| crystal | space group | theory | remark | result |
|---|---|---|---|---|
| Al0.7Mg0.17Si0.13O1.48 glass | - | ML-r2SCAN+rVV10 | a learned potential made the glass | formation energy -3.15 eV atom⁻¹ |
| Ag2Mg2SiO5 | Ibam | ML-DFT (r2SCAN) | - | CBM effective mass 0.47 m_e |
| C13O4Pb15 | P-3m1, trigonal | ML-DFT (r2SCAN) | - | modulus of rigidity 26.4 GPa |
| V2B3/Si(001) interface | - | ML-DFT (r2SCAN) | - | specific interface energy γ_i 1.84 J/m² |
| Hf6GeAs2Pd12Au15 | Immm | ML-DFT (r2SCAN) | - | E_f -0.51 eV atom⁻¹ |
| junction between β-Al0.25In0.25Ga1.5O3 and β-(Al0.625Ga0.375)2O3 (substrate: β-In0.25Ga1.75O3(010)) | - | an ML model of a dielectric-dependent hybrid with spin–orbit coupling | this method failed a lab check | conduction band offset E_c(β-Al1.25Ga0.75O3) − E_c(β-Al0.25In0.25Ga1.5O3) 1.19 eV |
| Sb2BiSe2 bilayer | - | ML-r2SCAN+rVV10 | this method failed a lab check | energy per unit area required to separate the layers 0.365 J/m² |
| Ca5La | P4/mmm, tetragonal | ML-DFT (r2SCAN) | - | predicted band-gap energy 0.00 eV |